Estimates for ideal, clean interfaces

{"formula": "CuPd(110) deposited on B-type pentoxide-type Ta2O5(100)", "xc": "ML-estimated r2SCAN+rVV10", "remark": "this method failed a lab check: a work of adhesion's change between two substrates", "work of separation [J m-2]": 1.08}
{"formula": "ThTe(110) on cubic CdSe(110)", "xc": "ML-estimated r2SCAN+rVV10", "remark": "this method failed a lab check: work of separation", "work of separation [J m-2]": 1.05}
{"formula": "hexagonal NbN(10-10) on Hf3Ge2(100)", "xc": "ML-estimated r2SCAN+rVV10", "work of separation [J m-2]": 2.56}
{"formula": "Pt2Si3(0001) on Ru7B3(10-10)", "xc": "ML-estimated r2SCAN+rVV10", "work of separation [J m-2]": 3.98}
{"formula": "Zr(0001) deposited on B-terminated rhombohedral MoB2-type MoB2(0001)", "xc": "ML-estimated r2SCAN+rVV10", "remark": "this method has passed no lab check, and failed one on pairs that react", "work of separation [J m-2]": 5.79}
{"formula": "LaPb3(100) on Mo2C(111)", "xc": "ML-estimated r2SCAN+rVV10", "work of separation [J m-2]": 2.45}
{"formula": "GaP(110) on KBr(110)", "xc": "ML-estimated r2SCAN+rVV10", "work of separation [J m-2]": 0.3}
{"formula": "TiB2(10-12) on TbHg(110)", "xc": "ML-estimated r2SCAN+rVV10", "work of separation [J m-2]": 3.05}
{"formula": "Ta(100) on CaGa4O7(100)", "xc": "ML-estimated r2SCAN+rVV10", "remark": "this method failed a lab check: work of separation", "work of separation [J m-2]": 3.02}
{"formula": "SrAg5(11-21) on YPt2(110)", "xc": "ML-estimated r2SCAN+rVV10", "work of separation [J m-2]": 2.36}
{"formula": "F-43m NiMnSb(100) on Pm-3m RbMnF3(100)", "xc": "ML-estimated r2SCAN+rVV10", "remark": "this method failed a lab check: work of separation", "work of separation [J m-2]": 1.34}
{"formula": "RbO(001) on Li2Se(110)", "xc": "ML-estimated r2SCAN+rVV10", "work of separation [J m-2]": 0.22}
{"formula": "Ni3S2(10-11) on AuSn4(010)", "xc": "ML-estimated r2SCAN+rVV10", "work of separation [J m-2]": 0.9}
{"formula": "P63/mmc AuSn(10-10) on I4/mmm La2O2Te(101)", "xc": "ML-estimated r2SCAN+rVV10", "remark": "this method failed a lab check: work of separation", "work of separation [J m-2]": 0.78}
{"formula": "Ti3Al(0001) on PdCoO2(0001)", "xc": "ML-estimated r2SCAN+rVV10", "work of separation [J m-2]": 6.59}
{"formula": "LaCu2(10-10) on YCuS2(001)", "xc": "ML-estimated r2SCAN+rVV10", "remark": "this method failed a lab check: work of separation", "work of separation [J m-2]": 1.32}
{"formula": "Fe(110) deposited on anti-anatase-type Mo2N(100)", "xc": "ML-estimated r2SCAN+rVV10", "remark": "this method has passed no lab check, and failed one on pairs that react", "work of separation [J m-2]": 4.05}
{"formula": "Pbam Pb3O4(100) on P-3m1 Li2CeP2(0001)", "xc": "ML-estimated r2SCAN+rVV10", "work of separation [J m-2]": 0.71}
{"formula": "CuAl2(211) on Rh(111)", "xc": "ML-estimated r2SCAN+rVV10", "work of separation [J m-2]": 4.64}
{"formula": "Ni3Sn4(001) on YbIn(110)", "xc": "ML-estimated r2SCAN+rVV10", "work of separation [J m-2]": 2.07}
{"formula": "P42/mnm RuO2(110) on I4/mcm Cr5B3(112)", "xc": "ML-estimated r2SCAN+rVV10", "work of separation [J m-2]": 4.25}
{"formula": "Ni(100) on La2GeI2(0001)", "xc": "ML-estimated r2SCAN+rVV10", "remark": "this method failed a lab check: work of separation", "work of separation [J m-2]": 0.6}
{"formula": "MnPt(101) on Ru5Si3(010)", "xc": "ML-estimated r2SCAN+rVV10", "work of separation [J m-2]": 3.59}
{"formula": "Ag2F(10-10) on WN(10-10)", "xc": "ML-estimated r2SCAN+rVV10", "work of separation [J m-2]": 1.49}